Na(110) on PbWO4(001) (scheelite structure); ML-r2SCAN+rVV10 (remark: this method failed a lab check); reversible work per unit area to separate the interface into two free surfaces 0.7 J/m^2
interface of MgS with In0.25Al0.5Ga0.25As0.9375Sb0.0625, strained to InP (001); ML-HSE06 with spin–orbit coupling (remark: this method failed a lab check); VBM of MgS relative to In0.25Al0.5Ga0.25As0.9375Sb0.0625 -2.2 eV